Estimates for ideal, clean interfaces

[ML-predicted r2SCAN+rVV10] ScPt3 (100) (Pm-3m) on Ti3B4 (001) (Immm): interface separation energy = 4.4 J/m²
[ML-predicted r2SCAN+rVV10] Pt2Si (101) (I4/mmm) on YSi (111) (Cmcm): interface separation energy = 2.9 J/m²
[ML-predicted r2SCAN+rVV10] ScB2 (10-11) (P6/mmm) on GaSb (110) (F-43m) (remark: this method failed a lab check: work of separation): interface separation energy = 1.4 J/m²
[ML-predicted r2SCAN+rVV10] SrAg5 (0001) (P6/mmm) on MoSe2 (0001) (P6_3/mmc) (remark: this method failed a lab check: work of separation): interface separation energy = 0.9 J/m²
[ML-predicted r2SCAN+rVV10] TiSi2 (010) (Cmcm) on CaWO4 (001) (I4_1/a) (remark: this method failed a lab check: work of separation): interface separation energy = 1.7 J/m²
[ML-predicted r2SCAN+rVV10] Sc (0001)/ZnO (10−10) (remark: this method failed a lab check: a work of adhesion's change between two substrates): work of interfacial separation per unit area = 2.7 J/m²
[ML-predicted r2SCAN+rVV10] YRh2 (100) (Fd-3m) on TiO2 (112) (I4_1/amd) (remark: this method failed a lab check: work of separation): interface separation energy = 2.2 J/m²
[ML-predicted r2SCAN+rVV10] SnO2 (110) (P4_2/mnm) on Na2HgO2 (001) (I4/mmm): interface separation energy = 0.6 J/m²
[ML-predicted r2SCAN+rVV10] Ba4As2O (110) (I4/mmm) on CaMg2As2 (0001) (P-3m1): interface separation energy = 0.6 J/m²
[ML-predicted r2SCAN+rVV10] P21/m Ir4Si5(001) on Im-3m Ta(111): interface separation energy = 4.6 J/m²
[ML-predicted r2SCAN+rVV10] NbAs (103) (I4_1md) on YMg (110) (Pm-3m): interface separation energy = 2.5 J/m²
[ML-predicted r2SCAN+rVV10] ErMg (100) (Pm-3m) on Zr3Te (100) (I-4): interface separation energy = 2.3 J/m²